Calculated results with some random noise added

Within approximate HSE, interstitial Ar (Arᵢ) diffusion in aluminum arsenide (neutral) is found to have a migration barrier (in all three dimensions) of 1.75 eV. Interstitial Hf (Hfᵢ) diffusion in yttrium fluoride (Pnma) (orthorhombic, +4 charge state) was studied in approximate HSE (remark: The lowest form's or the saddle's largest moves, in the smaller cell and then in HSE06, add up to over 0.8 Å, so HSE06's value is less sure), where its migration barrier (along [0 1 0]) equals 1.61 eV. Within approximate r²SCAN, the W–vacancy pair moving on the Ti sublattice in titanium nitride is found to have a migration barrier (in all three dimensions) of 4.87 eV. Interstitial As (Asᵢ) diffusion in disilicon dinitride oxide (Cmc2₁) (orthorhombic, -1 charge state) was studied in approximate r²SCAN, where its migration barrier (along [0 0 1]) equals 0.28 eV.